Rough figures, taken from calculations and perturbed at random

1. α-Al2O3 [R-3c], N at an O site paired with a Zn atom occupying an Al site: approximate HSE06 thermodynamic charge transition level (+2/0) from the valence band 1.32 eV